Machine-learning estimates, not calculations

[ML-estimated HSE06] zinc-blende ZnS, Ga atom occupying a Zn site next to Se in place of one S atom: binding energy (positive if they attract) (between neutral defects) = 0.2 eV
[ML-estimated HSE06] alpha-Al2O3 (R-3c), Be at an Al site paired with an Y_Al substitution: fixed-charge binding energy (q = -1) = 0.27 eV